Estimates, from a fitted model

For each compound: ML-estimated electron affinity χ [electron-volts]; ML-estimated high-frequency relative permittivity; ML-estimated thermal conductivity [W/(cm K)]
monoclinic Li4Ca2SrHf2N6 (C2/m) | 0.46 5.8 0.0400
Sn1.6032O2.4048P2.92 | 3.52 7.4 0.0405
OS | 3.61 3.18 0.0433